Surrogate-model predictions for possibly hypothetical materials:

With ML-r²SCAN, we obtain for Cr11Fe3Pd2Y6 (Amm2) an E_coh of 3.92 eV per atom.
Calculations on AlNaO6Ti2 (P2_1/m) with ML-r²SCAN yield an E_coh of 6.25 eV per atom.
With ML-r²SCAN, we obtain for BaCs2OTe (Imm2) an E_coh of 3.42 eV per atom.
Calculations on SrRuP2O8 (Pna21) with ML-r²SCAN yield an E_coh of 5.44 eV per atom.
Calculations on CaNiSiSr (R3m) with ML-r²SCAN+rVV10 yield an E_coh of 3.88 eV per atom.
With ML-r²SCAN+rVV10, we obtain for Ag3Te5 (P2/c) an E_coh of 2.73 eV per atom.
Calculations on AuHf2Ti (P4_2/mmc) with ML-r²SCAN yield an E_coh of 5.55 eV per atom.
Calculations on K4O8P2Pd (C2/m) with ML-r²SCAN yield an E_coh of 4.71 eV per atom.
Calculations on Ag2SbSnZr2 (I-42d) with ML-r²SCAN yield an E_coh of 4.09 eV per atom.
With ML-r²SCAN, we obtain for AgCaLi (Pnma) an E_coh of 2.40 eV per atom.
With ML-r²SCAN, we obtain for Mn4Mo (I4/m) an E_coh of 3.65 eV per atom.
Calculations on Ti5AgGe2Sb3As3 (R3m) with ML-r²SCAN+rVV10 yield an E_coh of 4.42 eV per atom.
Calculations on KAgMnSeS2 (P21/m) with ML-r²SCAN yield an E_coh of 3.35 eV per atom.
Calculations on CdLi2Se4Zr (I-4) with ML-r²SCAN yield an E_coh of 3.73 eV per atom.
With ML-r²SCAN+rVV10, we obtain for CdHgO5Zn3 (P-3) an E_coh of 3.38 eV per atom.
Calculations on CuGeS3Sr (P2_1/m) with ML-r²SCAN yield an E_coh of 4.05 eV per atom.
With ML-r²SCAN+rVV10, we obtain for Na2CaCdSb2 (Pmc21) an E_coh of 2.61 eV per atom.
With ML-r²SCAN, we obtain for CuLa2Mg3Y3 (P-62m) an E_coh of 3.34 eV per atom.
With ML-r²SCAN, we obtain for Mn3NaO4 (Pmmm) an E_coh of 4.74 eV per atom.
With ML-r²SCAN, we obtain for La3Ni6Pb3Pt11Ti4 (P4mm) an E_coh of 5.56 eV per atom.
Calculations on Sc13Y3 (Amm2) with ML-r²SCAN yield an E_coh of 4.05 eV per atom.
Calculations on Ag3InMg5Zn (P4/mmm) with ML-r²SCAN yield an E_coh of 2.25 eV per atom.
With ML-r²SCAN, we obtain for Ag2As2Cu2In2Sr (R3m) an E_coh of 3.14 eV per atom.
With ML-r²SCAN, we obtain for CdV11N6H2 (Imm2) an E_coh of 5.22 eV per atom.
With ML-r²SCAN, we obtain for Np3O8Th5 (R-3m) an E_coh of 7.01 eV per atom.
Calculations on Al3AsSn4 (Pmm2) with ML-r²SCAN yield an E_coh of 3.41 eV per atom.
With ML-r²SCAN, we obtain for Ag2La2Sr (P4/mbm) an E_coh of 3.24 eV per atom.
With ML-r²SCAN+rVV10, we obtain for LaPPt (I4/mmm) an E_coh of 6.07 eV per atom.
With ML-r²SCAN+rVV10, we obtain for Hg2TeS (Cm) an E_coh of 1.92 eV per atom.
With ML-r²SCAN, we obtain for ZnCuHgPtS4 (P42/mmc) an E_coh of 3.27 eV per atom.
With ML-r²SCAN, we obtain for Al2HfMgPt2 (P-3m1) an E_coh of 5.38 eV per atom.
Calculations on Cu11F13Pd2Te4 (P4mm) with ML-r²SCAN+rVV10 yield an E_coh of 3.73 eV per atom.